Surrogate-model predictions

Calculations on I4/mmm TiAl3(101) on Cmc21 Si2N2O(100) with surrogate r2SCAN+rVV10 (remark: this method failed a lab check: work of separation) yield a work of separation of 3.06 J/m².

Calculations on Pr$_{2}$O$_{2}$Te(103) with a TaB$_{2}$(0001) overlayer with surrogate r2SCAN+rVV10 (remark: this method failed a lab check: work of separation) yield a work of separation of 1.85 J/m².

With surrogate r2SCAN+rVV10, we obtain for P6/mmm AlB2(10-12) on P63/mcm Zr5Al3C(10-10) a work of separation of 3.33 J/m².

With surrogate r2SCAN+rVV10, we obtain for Fm-3m Ir(110) on Fm-3m CaF2(110) (remark: this method failed a lab check: work of separation) a work of separation of 1.17 J/m².

Calculations on Zr$_{2}$Si(001) with a PdGa(100) overlayer with surrogate r2SCAN+rVV10 yield a work of separation of 3.52 J/m².

With surrogate r2SCAN+rVV10, we obtain for MgBr$_{2}$(0001) with a SmSF(001) overlayer a work of separation of 0.18 J/m².

With surrogate r2SCAN+rVV10, we obtain for K$_{2}$Se$_{3}$(010) with a Pd$_{4}$S(100) overlayer (remark: this method failed a lab check: work of separation) a work of separation of 1.89 J/m².

With surrogate r2SCAN+rVV10, we obtain for Ni(111) with a RuAl(100) overlayer a work of separation of 4.78 J/m².

With surrogate r2SCAN+rVV10, we obtain for t-ZrO$_{2}$(001) with a BaWO$_{4}$(001) overlayer a work of separation of 1.39 J/m².

Calculations on TaO$_{2}$(100) with a FeNi(100) overlayer with surrogate r2SCAN+rVV10 yield a work of separation of 1.92 J/m².

Calculations on TbZn(110) with a TiSi(001) overlayer with surrogate r2SCAN+rVV10 yield a work of separation of 2.53 J/m².

With surrogate r2SCAN+rVV10, we obtain for BaPd(010) with a TaSi$_{2}$(10$\bar{1}$0) overlayer a work of separation of 1.85 J/m².

Calculations on Ni$_{2}$B(101) with a V$_{5}$Si$_{3}$(110) overlayer with surrogate r2SCAN+rVV10 yield a work of separation of 5.14 J/m².

Calculations on MgSe(100) with a RbTmS$_{2}$(10$\bar{1}$1) overlayer with surrogate r2SCAN+rVV10 yield a work of separation of 0.34 J/m².

Calculations on TaB(111) with a Nb(110) overlayer with surrogate r2SCAN+rVV10 yield a work of separation of 4.81 J/m².

With surrogate r2SCAN+rVV10, we obtain for the Zn(0001)/Al-terminated Nb$_{2}$AlC(0001) interface (remark: this method has passed no lab check, and failed one on pairs that react) a work of separation of 1.81 J/m².